# Estimates from a network trained on simulations (not simulated directly)

[ML-r²SCAN+rVV10] cubic TiN(100)/orthorhombic ZrO2(110) stack: shortest distance across = 2.0 Å